Q: What does ML-r2SCAN+rVV10 give for Pnma YF3(010) on Pm-3m SrTiO3(110) (remark: this method failed a lab check)?
A: The work of separation (WoS) is 1.2 J/m².